Calculated results with some random noise added

Calculations on Pt at a Si site paired with an extra, interstitial Na atom in silicon with approximate HSE06 yield a pair binding energy at total charge +1 of 0.08 eV.
Calculations on W_i, q = +2 in HfO2 (space group P21/c) (monoclinic) with approximate r2SCAN (remark: The program warned of excitonic_instability at the lowest form or on the highest hop, so an electronic state may not be the lowest; At the highest saddle the closed shell isn't the lowest electronic state; If the spin changes on the way, to 2 unpaired electrons, the barrier in r2SCAN could be as low as 2.65 eV; If the spin changes on the way, to 2 unpaired electrons, the barrier in HSE06 could be as low as 2.78 eV) yield a kinetic barrier to long-range diffusion (along [1 0 1]) of 2.83 eV.